Y₂₃Al₃GePt₄Rh₉ (space group P3m1) was studied in ML-r2SCAN, where its shear modulus μ equals 28 GPa.
Within ML-r2SCAN+rVV10 with HSE06 band edges, Pbam Ca2SnO4(010) on P-3m1 HfSe2(0001) is found to have a valence band offset of the film with respect to the substrate of -1.0 eV.
Within ML-HSE06, Rb₄BaYBi₂I₁₁O₃₆ (space group P1̄) is found to have an electronic dielectric constant of 3.5.
Within ML-r2SCAN, glassy Hf₁₂Ni₂₉Ta₅₉ (remark: a learned potential made the glass) is found to have a mass density of 14.7 g/cc.
La₀.₆₉Al₀.₁₆Si₀.₁₅O₁.₅₇₅ glass was studied in ML-r2SCAN (remark: a learned potential made the glass), where its estimated bandgap with tail states equals 4.1 eV.
Within ML-r2SCAN, the Mn₆CoSi₂Mo₃Pt (0001) surface (space group R3m) is found to have an E_surf of 2.0 J/m².
cubic Co₃O₄(100) with a cubic TaN(100) overlayer was studied in ML-r2SCAN+rVV10 with HSE06 band edges (remark: this method failed a lab check), where its Schottky barrier height for electrons equals 1.5 eV.
Within ML-HSE06 with spin–orbit coupling, the GaAs/AlGaAs (Al content 68.75%) heterojunction, pseudomorphic on GaP(110) (remark: this method failed a lab check) is found to have a valence band offset of the first layer with respect to the second layer of 0.4 eV.